Estimated by a model fitted to DFT

Task: estimate the estimated r2SCAN+rVV10 result for a Mn2Au(001)/triclinic HZO(001) [baddeleyite (001)] junction (remark: this method failed a lab check: work of separation).
Answer: work of separation 1.8 J/m²

Q: What does estimated r2SCAN+rVV10 give for a Nb2AlC(0001)/magnesium bromide (0001) junction (remark: this method failed a lab check: work of separation)?
A: The work of separation is 0.3 J/m².

Task: estimate the estimated r2SCAN+rVV10 result for a Cu2SnTe3(010)/palladium silicide (10-10) junction.
Answer: work of separation 1.3 J/m²

Q: What does estimated r2SCAN+rVV10 give for Fm-3m HfN(100) on Pm-3m ScF3(110) (remark: this method failed a lab check: work of separation)?
A: The work of separation is 1 J/m².

Task: estimate the estimated r2SCAN+rVV10 result for a RbLuSe2(10-14)/cubic carbon(111) junction.
Answer: work of separation 1.1 J/m²

Q: What does estimated r2SCAN+rVV10 give for Imma BaAg2(011) on P21/c Mg3P2O8(011) (remark: this method failed a lab check: work of separation)?
A: The work of separation is 0.7 J/m².

Task: estimate the estimated r2SCAN+rVV10 result for Pnma Co2Si(100) on Fm-3m KCl(100) (remark: this method failed a lab check: work of separation).
Answer: work of separation 0.7 J/m²

Q: What does estimated r2SCAN+rVV10 give for a CuAl(11-2)/ruthenium diantimonide (010) junction (remark: this method failed a lab check: work of separation)?
A: The work of separation is 1.6 J/m².